Surrogate-model predictions for materials that may not exist.

According to ML-r2SCAN+rVV10 with HSE06 band edges, hexagonal RhTe(10-11) on tetragonal ZnCN2(110), lattice match 2 (remark: this method failed a lab check) has an electron barrier of 3.0 eV.
According to ML-r2SCAN+rVV10 with HSE06 band edges, TiSi2(001) (Cmcm) on cubic CdF2(111) (remark: this method failed a lab check) has an electron barrier of 0.2 eV.
According to ML-r2SCAN+rVV10 with HSE06 band edges, P6422 TaSi2(10-10) on C2/c Nb2O5(001) (remark: this method failed a lab check) has an electron barrier of 0.3 eV.
According to ML-r2SCAN+rVV10 with HSE06 band edges, cubic CoSi2(110) on orthorhombic Bi2Al4O9(100), lattice match 3 (remark: this method failed a lab check) has an electron barrier of 2.4 eV.
According to ML-r2SCAN+rVV10 with HSE06 band edges, cubic TmAu(110) on cubic SiGe(110), lattice match 2 (remark: this method failed a lab check; 4f levels left out) has an electron barrier of 0.7 eV.
According to ML-r2SCAN+rVV10 with HSE06 band edges, cubic Pd(100) on cubic CdF2(110), lattice match 2 (remark: this method failed a lab check) has an electron barrier of 1.1 eV.
According to ML-r2SCAN+rVV10 with HSE06 band edges, cubic HoHg(110) on tetragonal Ba2ZnN2(110) (remark: this method failed a lab check; 4f levels left out) has an electron barrier of -0.1 eV.
At the ML-r2SCAN+rVV10 with HSE06 band edges level, hexagonal Hf(10-11) on monoclinic ScAl3N4(010) [wurtzite (11-20)] (remark: this method failed a lab check) shows an electron barrier of 1.9 eV.
At the ML-r2SCAN+rVV10 with HSE06 band edges level, cubic Pd(100) on rhombohedral GeTe(11-20) (remark: this method failed a lab check) shows an electron barrier of 0.6 eV.
According to ML-r2SCAN+rVV10 with HSE06 band edges, cubic TaC(100) on rhombohedral YOF(0001) (remark: this method failed a lab check) has an electron barrier of 1.9 eV.
According to ML-r2SCAN+rVV10 with HSE06 band edges, tetragonal TiAl(110) on cubic K3Sb(100) (remark: this method failed a lab check) has an electron barrier of 0.6 eV.
At the ML-r2SCAN+rVV10 with HSE06 band edges level, cubic Pd(100) on triclinic In4Sn3O12(001), lattice match 2 (remark: this method failed a lab check) shows an electron barrier of 0.1 eV.
According to ML-r2SCAN+rVV10 with HSE06 band edges, Fddd TiSi2(111) on R-3c InF3(0001) (remark: this method failed a lab check) has an electron barrier of 0.7 eV.
At the ML-r2SCAN+rVV10 with HSE06 band edges level, P63/mmc C(0001) on R-3m NaScO2(10-14) (remark: this method failed a lab check) shows an electron barrier of 4.4 eV.
At the ML-r2SCAN+rVV10 with HSE06 band edges level, Fm-3m Al(110) on Pm-3m BaSnO3(100) (remark: this method failed a lab check) shows an electron barrier of -0.7 eV.
According to ML-r2SCAN+rVV10 with HSE06 band edges, hexagonal Hf(10-11) on monoclinic SrNb2O6(010) (remark: this method failed a lab check) has an electron barrier of 0.3 eV.